Surrogate-model predictions

orthorhombic V₂MoO₈ (010)/zircon-type TaBO₄ (110) interface
functional: estimated r²SCAN+rVV10
work of separation: 1.1 J/m2

P21/m HfS3(001) on R3m RbIO3(11-20)
functional: estimated r²SCAN+rVV10
work of separation: 0.3 J/m2